Estimates, from a fitted model

For each compound: ML-estimated band gap [eV]; ML-estimated volume modulus [GPa]; ML-estimated high-frequency dielectric constant; ML-estimated highest optical mode frequency [cm⁻¹]; ML-estimated isotropic shear modulus [gigapascals]
C2/c Ca1.01Sn0.202Hf0.808Fe0.01Si0.98O5 = 5.0 131 3.23 1026 63
I41/amd Tm0.6Lu0.4VO4 = 3.6 140 3.99 910 55
O9 Re1 S2 (P4/nmm) = 2.7 21.2 3.01 1394 13.8
Ba3 K3 O16 Y4 = 4.3 75 3.30 780 36.2
Pbcn Co2Se3 = 0.30 94 21.1 284 45.7
Rb0.25Cs0.75HoSe2 = 3.0 38.3 5.0 186 23.2
NiP0.98Sb0.02Se3 = 1.3 33.0 9.4 477 20.0
Ba1 Mg3 Mn2 P4 = 1.2 52 9.0 367 37.9
Sr2BeSi2O7 = 7.3 115 2.74 1079 57
K2Rh0.92Al0.08Li2O4 = 1.1 47.1 3.80 777 22.3
As1 Bi1 O1 Zn1 (P4/nmm) = 0.63 57 13.6 466 22.0
Na0.15TaCu0.85Ag2Te4 = 1.5 21.4 7.4 222 10.9
LiErSe2 = 2.8 45.1 5.8 242 28.3
ordered Hf0.75Zr0.25O2 = 5.3 188 4.53 782 103
Mo1 Na1 O6 Ta1 = 3.4 77 4.16 1004 40.0
GaBi0.23As0.77 = 0.48 70 14.1 264 38.7
Ni3 O14 Se2 Sr5 = 3.4 132 3.79 766 49.0
Li1 P15 = 1.6 27.2 8.8 599 19.2
Ba0.03Sr2.97N2 = 1.1 60 6.0 456 25.9
Sc0.9Gd1.1Se3 = 1.2 69 8.6 253 33.0
As1 In1 S4 = 2.8 20.7 5.6 421 11.8
Cs1 Se4 Si2 = 2.7 13.9 4.64 513 7.4
Ba1.4Sr0.6H3I = 2.9 27.1 4.35 973 18.4
Sr0.3Ba1.7PbOsO6 = 0.56 111 7.0 771 35.9